# Machine-learning estimates for known or invented materials (not simulated directly)

formula; symmetry; system; functional; off-diagonal contribution to lattice thermal conductivity in percent
Cu2CdSnS4; R32; at 300 K; ML-r2SCAN meta-GGA; 2.4
HoGaO3; Pnma; at 300 K; ML-r2SCAN+U; 7.3
Al2As4Ba2Ca; C2/m; temp. 300 K; ML-r2SCAN+rVV10; 3.9
BN2Na3; P2_1/c; temp. 300 K; ML-r2SCAN meta-GGA; 21.3
Ca2O4Zr; Pnma; temp. 300 K; ML-r2SCAN meta-GGA; 7.1
Si3Ni5W2O15; P-62m; at 300 K; ML-r2SCAN meta-GGA; 8.6
CH4LiN3; P2_1/c; temp. 300 K; ML-r2SCAN+rVV10; 16.4
PSn; C2/m; temp. 300 K; ML-r2SCAN+rVV10; 0.2
Na4CdSb2; R-3m; at 300 K; ML-r2SCAN+rVV10; 9.2
Bi2F8Pd; P2_1/c; temp. 300 K; ML-r2SCAN meta-GGA; 34.0
BaGa4O7; P-31c; temp. 300 K; ML-r2SCAN meta-GGA; 11.5
Al2Se5; I4/m; temp. 300 K; ML-r2SCAN+rVV10; 2.7
AlBiCaGa4S10; P-6m2; temp. 300 K; ML-r2SCAN meta-GGA; 10.1
Al2BiP; I-42d; temp. 300 K; ML-r2SCAN+rVV10; 0.1
CaO5Ru2; Pmmn; temp. 300 K; ML-r2SCAN+U; 3.8
AlAs2O8Y; I-4m2; temp. 300 K; ML-r2SCAN meta-GGA; 8.0
CuIrSnTi; F-43m; temp. 300 K; ML-r2SCAN meta-GGA; 12.5
AcS2; C2/m; temp. 300 K; ML-r2SCAN+rVV10; 1.7
BaO8Sr2V2; I-42d; temp. 300 K; ML-r2SCAN meta-GGA; 33.8
RbCaYBr6; P-31c; at 300 K; ML-r2SCAN+rVV10; 32.0
AsNb4O13Sc3; P6_322; temp. 300 K; ML-r2SCAN meta-GGA; 31.5
FeMnO12Ta4; Cmmm; temp. 300 K; ML-r2SCAN+U; 10.6
Ca4N2Te; Cmcm; temp. 300 K; ML-r2SCAN meta-GGA; 10.8
Ca5HfMn8O17; Cm; temp. 300 K; ML-r2SCAN+U; 18.6
Cr4S3Se3; R3; temp. 300 K; ML-r2SCAN meta-GGA; 1.3
MoO6Ta2; P-1; temp. 300 K; ML-r2SCAN+U; 2.3
GeN2Sr; Cmce; temp. 300 K; ML-r2SCAN meta-GGA; 11.9
Al2ZrS4; P-1; at 300 K; ML-r2SCAN meta-GGA; 4.6
Br3Ca8ClH12; Cm; temp. 300 K; ML-r2SCAN meta-GGA; 14.8
Ag2CaS4Si; Pna2_1; temp. 300 K; ML-r2SCAN meta-GGA; 43.3
double perovskite CoLa2O6Pt; -; temp. 300 K; ML-r2SCAN+U; 8.1
CdTe4Y2; Fd-3m; temp. 300 K; ML-r2SCAN+rVV10; 5.5